Estimates for ideal, clean interfaces

Q: What does ML-r2SCAN+rVV10 give for Re(0001) on HfSi2(111) (C49 structure) (remark: this method has passed no lab check, and failed one on pairs that react)?
A: The interface separation energy is 4.2 J m-2.

Q: What does ML-r2SCAN+rVV10 give for P21/m TaSe3(001) on Fm-3m HfO2(110) (remark: this method failed a lab check: work of separation)?
A: The work of separation per unit area is 0.5 J m-2.

Q: What does ML-r2SCAN+rVV10 give for a Cu₃Al(100)/K₃Sb(0001) stack (remark: this method failed a lab check: work of separation)?
A: The work of separation per unit area is 0.7 J m-2.

Q: What does ML-r2SCAN+rVV10 give for I-42d CaGeN2(001) on F-43m BeS(100)?
A: The work of separation per unit area is 1.9 J m-2.

Q: What does ML-r2SCAN+rVV10 give for a LiCoO₂(101̄4)/GaAs(110) stack?
A: The work of separation per unit area is 1 J m-2.

Task: estimate the ML-r2SCAN+rVV10 result for a Nb₅N₆(101̄0)/BaS(100) stack (remark: this method failed a lab check: work of separation).
Answer: work of separation per unit area 1.6 J m-2

Task: estimate the ML-r2SCAN+rVV10 result for a Sb₂Te(0001)/BaAu₂P₄(111) stack (remark: this method failed a lab check: work of separation).
Answer: work of separation per unit area 0.7 J m-2

Task: estimate the ML-r2SCAN+rVV10 result for a PtSe₂(0001)/CuAl₂(211) stack.
Answer: work of separation per unit area 0.9 J m-2

Q: What does ML-r2SCAN+rVV10 give for a Sr₂Si(010)/RuGa₂(001) stack?
A: The work of separation per unit area is 2.1 J m-2.

Q: What does ML-r2SCAN+rVV10 give for a TiSb₂(112)/SrMnO₃(111) stack (remark: this method failed a lab check: work of separation)?
A: The work of separation per unit area is 2.5 J m-2.

Q: What does ML-r2SCAN+rVV10 give for a bcc W(100)/ZnGeP₂(110) stack (remark: this method failed a lab check: work of separation)?
A: The work of separation per unit area is 4 J m-2.

Q: What does ML-r2SCAN+rVV10 give for Pnma HfSi(001) on Pnma ZrPtGe(001)?
A: The work of separation per unit area is 3.4 J m-2.

Q: What does ML-r2SCAN+rVV10 give for a Sr₂Nb₂O₇(010)/ZnAl₂S₄(110) stack?
A: The work of separation per unit area is 0.7 J m-2.

Q: What does ML-r2SCAN+rVV10 give for a CuBr(110)/MgAl₂O₄(100) stack?
A: The work of separation per unit area is 0.6 J m-2.

Task: estimate the ML-r2SCAN+rVV10 result for a TiH₂(112)/Hf₂S(0001) stack.
Answer: work of separation per unit area 2.6 J m-2

Q: What does ML-r2SCAN+rVV10 give for a Cr₂AlC(0001)/NaBr(100) stack (remark: this method failed a lab check: work of separation)?
A: The work of separation per unit area is 0.5 J m-2.

Task: estimate the ML-r2SCAN+rVV10 result for a TaN(101̄0) [P6̄2m]/Bi₂TeO₅(100) stack (remark: this method failed a lab check: work of separation).
Answer: work of separation per unit area 2.7 J m-2

Q: What does ML-r2SCAN+rVV10 give for Cd(0001) bonded to Mo-terminated Mo₃Si(110) (remark: this method has passed no lab check, and failed one on pairs that react)?
A: The interface separation energy is 2.7 J m-2.

Task: estimate the ML-r2SCAN+rVV10 result for a TiRu(110)/Ti₂AlC(0001) stack.
Answer: work of separation per unit area 4.7 J m-2

Q: What does ML-r2SCAN+rVV10 give for a NiSb₂(010)/CaF₂(111) stack (remark: this method failed a lab check: work of separation)?
A: The work of separation per unit area is 0.2 J m-2.

Task: estimate the ML-r2SCAN+rVV10 result for P4/mmm CuAu(001) on P63/mmc Ti3Al(0001).
Answer: work of separation per unit area 3.7 J m-2

Q: What does ML-r2SCAN+rVV10 give for a Zr₅Al₃C(0001)/AlB2-type YSi₂(112̄0) stack?
A: The work of separation per unit area is 3.1 J m-2.

Q: What does ML-r2SCAN+rVV10 give for a hexagonal MoS₂(0001)/NdAlO₃(011̄2) stack?
A: The work of separation per unit area is 0.6 J m-2.

Task: estimate the ML-r2SCAN+rVV10 result for a Ca(110)/HoMg(100) stack.
Answer: work of separation per unit area 1.4 J m-2